ML-r²SCAN predicts that orthorhombic La₅In₂Sn₂ in Cmce, no. 64 has a bare plasma frequency ω_pl of 1.68 eV. ML-r²SCAN predicts that Sc3MgGa2 in P-3m1 has a bare plasma frequency ω_pl of 2.60 eV.